Q: What does ML-DFT-r2SCAN give for RhCu4 in R-3m?
A: The estimated band gap Eg is 0.00 eV.

Q: What does ML-DFT-r2SCAN give for Ra4SrLa3Zn3TaO15 in P63mc?
A: The estimated band gap Eg is 3.65 eV.